Within ML-r2SCAN + SOC, K3AlGe2O7 (space group P63/mmc) is found to have a valence-band spin-splitting energy of 0.00 meV.